Learned estimates of DFT results for real and hypothetical materials:

ML-r2SCAN+rVV10 with HSE06 band edges gives an Al-on-Si substitution (AlSi) in SiSe2 in #72 (in the growth that favours it most) (remark: further charges may be stable) a formation energy (charge 0, Fermi level at VBM) of 0.84 eV.